Estimates from a network trained on simulations for real and hypothetical materials:

Task: estimate the ML-r2SCAN result for the (110) face of orthorhombic BaAl2GeAs4 in Cmc21.
Answer: E_vac − E_VBM 4.39 eV

Q: What does ML-r2SCAN+rVV10 give for the (110) face of orthorhombic NaPtAlO4 in Imma?
A: The E_vac − E_VBM is 5.09 eV.

Task: estimate the ML-r2SCAN+rVV10 result for the (010) surface of ZnMoO4 in P2/c.
Answer: E_vac − E_VBM 7.42 eV

Task: estimate the ML-r2SCAN+U result for the (010) face of orthorhombic Mg3CdMn4F16 in Immm.
Answer: E_vac − E_VBM 6.31 eV

Task: estimate the ML-r2SCAN result for the (010) face of orthorhombic Sb3As4NO20 in P212121.
Answer: E_vac − E_VBM 8.69 eV

Q: What does ML-r2SCAN give for the (10-1) surface of Ba3La2O6 in C2/m?
A: The E_vac − E_VBM is 3.69 eV.

Q: What does ML-r2SCAN give for the (111) face of monoclinic NaZrVO5 in C2/c?
A: The E_vac − E_VBM is 6.65 eV.

Q: What does ML-r2SCAN give for the (010) face of triclinic Dy4Ti3O12 in P-1 (remark: 4f levels left out)?
A: The E_vac − E_VBM is 6.31 eV.